{"compound": "C₄H₄N₆S₄Zn", "space_group": "P2₁2₁2₁, No. 19", "system": "neutral N monovacancy (V_N), N-rich conditions", "method": "ML-r2SCAN", "formation energy E_f [eV]": 1.64}
{"compound": "Sn₂GaCuAs₄", "space_group": "I4̄, No. 82", "system": "neutral Cu monovacancy (V_Cu), Cu-rich conditions", "method": "ML-r2SCAN+rVV10", "formation energy E_f [eV]": 0.65}
{"compound": "Ga₂Y₆N", "space_group": "Aem2, No. 39", "system": "neutral N monovacancy (V_N), N-rich conditions", "method": "ML-r2SCAN", "formation energy E_f [eV]": 3.99}
{"compound": "K2NaLiS2", "space_group": "Ibam", "system": "neutral S vacancy, S-rich", "method": "ML-r2SCAN", "formation energy E_f [eV]": 4.93}
{"compound": "Mg₃BN", "space_group": "P3̄m1, No. 164", "system": "neutral N monovacancy (V_N), N-rich conditions", "method": "ML-r2SCAN", "formation energy E_f [eV]": 3.72}
{"compound": "Bi₂Zn₂Te₅", "space_group": "P3̄m1, No. 164", "system": "neutral Te monovacancy (V_Te), Te-rich conditions", "method": "ML-r2SCAN+rVV10", "formation energy E_f [eV]": 1.52}
{"compound": "InNiErN", "space_group": "P4/nmm, No. 129", "system": "neutral Er monovacancy (V_Er), Er-rich conditions", "method": "ML-r2SCAN", "formation energy E_f [eV]": 5.78}
{"compound": "NdCu2Ga2", "space_group": "P-4", "system": "neutral Ga vacancy, Ga-rich", "method": "ML-r2SCAN", "formation energy E_f [eV]": 1.82}